# Values estimated by a neural network for real and hypothetical materials (not simulated directly)

amorphous BLaO3 on GaAs by ML-r²SCAN with hybrid band edges (remark: a learned potential made the glass; this method failed a lab check) -> conduction-band offset (insulator minus the semiconductor) 2.7 eV
In2Si2O7 in contact with single-layer WS2 by ML-r²SCAN with hybrid band edges (remark: a learned potential made the glass; this method failed a lab check) -> conduction-band offset (insulator minus the semiconductor) -0.1 eV
Ta0.8Ga0.2O2.3 in contact with GaN by ML-r²SCAN with hybrid band edges (remark: a learned potential made the glass; this method failed a lab check) -> conduction-band offset (insulator minus the semiconductor) 1.4 eV
amorphous Dy2O3 on monolayer WSe2 by ML-r²SCAN with hybrid band edges, after melting in r²SCAN (remark: this method failed a lab check; 4f levels left out) -> conduction-band offset (insulator minus the semiconductor) 2.5 eV